Surrogate-model predictions

With ML-estimated HSE, we obtain for Hf on Si's site next to S on O's site in α-quartz SiO2 in P3221 (remark: shallow levels aren't counted) a (0/+) CTL above the VBM of 2.15 eV.

Calculations on the C_O-Mo_Ga complex in monoclinic Ga2O3 with surrogate HSE (remark: shallow levels aren't counted) yield a (+/2+) CTL above the VBM of 2.09 eV.

With estimated HSE, we obtain for Sn on Al's site next to a vacancy of Al in θ-Al2O3 in C2/m (remark: shallow levels aren't counted) a (4-/2-) CTL above the VBM of 6.26 eV.

With ML-HSE, we obtain for P on Ge's site next to interstitial Cr in zinc-blende SiGe in F-43m (an ordered alloy) (remark: shallow levels aren't counted) a (+/2+) CTL above the VBM of 0.33 eV.

With ML-HSE, we obtain for the Ga_O-H_i complex in HfZrO4 in Pc, no. 7 (ordered alloy) (remark: shallow levels aren't counted) a (-/0) CTL above the VBM of 4.02 eV.

With surrogate HSE, we obtain for the P_N-Zn_Al complex in 2H-AlN (remark: shallow levels aren't counted) a (-/0) CTL above the VBM of 1.91 eV.

Calculations on the Zr_Be-V_Be complex in wurtzite BeO in P63mc, no. 186 with surrogate HSE (remark: shallow levels aren't counted) yield a (+/2+) CTL above the VBM of 0.78 eV.

With surrogate HSE, we obtain for the Ge_Si-Pt_Si complex in diamond cubic Si in Fd-3m, no. 227 (remark: shallow levels aren't counted) a (-/0) CTL above the VBM of 0.93 eV.

With estimated HSE, we obtain for the Te_As-Ti_Ga complex in zinc-blende GaAs (remark: shallow levels aren't counted) a (+/2+) CTL above the VBM of 0.21 eV.

With ML-predicted HSE, we obtain for the N_O-Si_O complex in monoclinic ZrO2 (remark: shallow levels aren't counted) a (3+/5+) CTL above the VBM of 2.41 eV.

Calculations on the N_P-V_In complex in zinc-blende InP with estimated HSE (remark: shallow levels aren't counted) yield a (2-/-) CTL above the VBM of 0.65 eV.

Calculations on the I_O-Mg_In complex in cubic In2O3 with ML-estimated HSE (remark: shallow levels aren't counted) yield a (0/2+) CTL above the VBM of 1.11 eV.